Ni(111) on PbF2(111) (fluorite structure)
functional: ML-r2SCAN+rVV10
remark: this method failed a lab check
separation work: 0.82 J m-2

LaScO3(001) (orthorhombic perovskite structure)/Sn(100) interface
functional: ML-r2SCAN+rVV10
remark: this method failed a lab check
separation work: 0.82 J m-2

YOF(0001) (rhombohedral oxyfluoride structure)/Cr(110) interface
functional: ML-r2SCAN+rVV10
remark: this method failed a lab check
separation work: 0.63 J m-2

In(101) on SnO(001) (litharge structure)
functional: ML-r2SCAN+rVV10
remark: this method failed a lab check
separation work: 0.42 J m-2

ThO2(110) (fluorite structure)/Ca(111) interface
functional: ML-r2SCAN+rVV10
remark: this method failed a lab check
separation work: 1.19 J m-2

Sr-ended SrMoO3(001) (cubic perovskite structure)/CuPd(110) interface
functional: ML-r2SCAN+rVV10
remark: this method failed a lab check
separation work: 1.52 J m-2

Sr(111) on MgWO4(010) (wolframite structure)
functional: ML-r2SCAN+rVV10
remark: this method failed a lab check
separation work: 1.15 J m-2

NbC(001) (rock salt structure)/CoAl(110) interface
functional: ML-r2SCAN+rVV10
remark: this method failed a lab check
separation work: 2.65 J m-2